Output of a DFT surrogate for possibly hypothetical materials:

AlScCa3SiS8 (112) surface in P2_1/m | ML-RPBE | H adsorption energy (RPBE) 0.57 eV